Surrogate-model predictions

At the ML-estimated HSE06 hybrid DFT level, a vanadium interstitial defect neighboring a boron-on-silicon substitution in alpha-quartz silica (P3_221, trigonal) (remark: shallow levels aren't counted) shows a double donor level (+1/+2) above Ev of 0.27 eV.
At the ML-HSE06 hybrid DFT level, a tungsten-on-hafnium substitution neighboring a potassium-on-hafnium substitution (W_Hf–K_Hf) in polar orthorhombic hafnia (Pca2_1, orthorhombic) (remark: shallow levels aren't counted) shows a double acceptor level (−2/−1) above Ev of 3.67 eV.
At the ML-estimated HSE06 hybrid DFT level, an iron-on-aluminum substitution neighboring a cadmium-on-aluminum substitution (Fe_Al–Cd_Al) in α-aluminum oxide (R-3c, rhombohedral) (remark: shallow levels aren't counted) shows a triple acceptor level (−3/−2) above Ev of 7.87 eV.
According to ML-predicted HSE06 hybrid DFT, a strontium-on-aluminum substitution neighboring a sulfur-on-nitrogen substitution (Sr_Al–S_N) in AlN (aluminum nitride) (remark: shallow levels aren't counted) has a double donor level (+1/+2) above Ev of 0.4 eV.
At the estimated HSE06 hybrid DFT level, a lithium interstitial defect neighboring a substitutional phosphorus dopant (Li_i–P_Si) in Si (silicon) (remark: shallow levels aren't counted) shows a transition level (0/+2) above Ev of 0.87 eV.
According to ML-predicted HSE06 hybrid DFT, a vanadium interstitial defect neighboring a lithium-on-boron substitution in h-boron nitride (remark: shallow levels aren't counted) has an acceptor level (−1/0) above Ev of 2.95 eV.